Estimated by a model fitted to DFT

{"compound": "Be(0001)/V-terminated A15-structured V3Si(001)", "method": "estimated r²SCAN+rVV10", "remark": "this method has passed no lab check, and failed one on pairs that react", "interface separation energy [J/m²]": 3.16}
{"compound": "hexagonal WN(10-10) on a defect chalcopyrite ZnIn2Te4(001) substrate", "method": "estimated r²SCAN+rVV10", "remark": "this method failed a lab check: work of separation", "work of separation per unit area [J/m²]": 0.42}
{"compound": "hexagonal Hf(10-10) on a tetragonal Hf3Ge2(111) substrate", "method": "estimated r²SCAN+rVV10", "work of separation per unit area [J/m²]": 3.85}
{"compound": "L10 MnPt(001) on a cubic CsCl(110) substrate", "method": "estimated r²SCAN+rVV10", "remark": "this method failed a lab check: work of separation", "work of separation per unit area [J/m²]": 0.44}